compound	symmetry	case	functional	remark	result
GeSe monolayer in contact with Sn(101)	-	-	ML-r2SCAN+rVV10 with HSE06 band edges	this method failed a lab check	n-type barrier height 0.93 eV
N3TaTi2 (10-12) surface	P-3m1	-	ML-r2SCAN	-	workfunction 2.78 eV
Mn5C3P2	R3	-	ML-r2SCAN	-	estimated band gap Eg 0.00 eV
B2CsIr2	I4/mmm	-	ML-r2SCAN+rVV10	-	rigidity modulus 42.5 GPa
C8NbZr7	Fm-3m	Nb–Zr antisite pair, charge: 0	ML-r2SCAN	-	E_f (close antisite pair) -0.01 eV
a-ZrO2 with an AuSr overlayer	-	-	ML-r2SCAN	a learned potential made the glass; this method failed a lab check	EWF 3.56 eV
AgInYb	P63mc	-	ML-PBEsol + spin-orbit coupling	-	electron-phonon resistivity at 300 K 21.2 uOhm cm
Ir(100) [Fm-3m] on top of RhSi(110) [P213]	-	-	ML-r2SCAN+rVV10	this method failed a lab check	work of separation per unit area 4.84 J m⁻²
LiTaO3	R3c	C on O's site	an ML model of the study of a defect (r2SCAN, against HSE06's band edges)	further charges may be stable	mid-gap defect formation energy in the most favourable chemical-potential limit 2.66 eV
La2Mn3Sb4	Pnma	-	ML-r2SCAN	-	ΔHf -0.81 eV atom⁻¹
Ag3AsCa4F20Pb2	P2/m	-	ML-r2SCAN+rVV10	-	effective mass (holes) 14.3 m₀
CaSmGaO4	P-1	-	ML-r2SCAN	-	bulk modulus B 117 GPa
Ag2GeS3	Cmc21	Sb on Ge's site	an ML model of the study of a defect (r2SCAN, against HSE06's band edges)	further charges may be stable	mid-gap defect formation energy in the most favourable chemical-potential limit 0.76 eV
W(110)/LiTaO3(11−20)	-	-	ML-r2SCAN+rVV10	this method failed a lab check	interface separation energy 2.21 J m⁻²
AgInTe4Zn2	I-42m	point defect v_Zn, growth conditions most conducive to defect formation	ML-r2SCAN+rVV10 with HSE06 band edges	further charges may be stable	midgap formation energy 0.46 eV
GaSrZn4	P-6m2	-	ML-r2SCAN+rVV10	-	ΔHf -0.25 eV atom⁻¹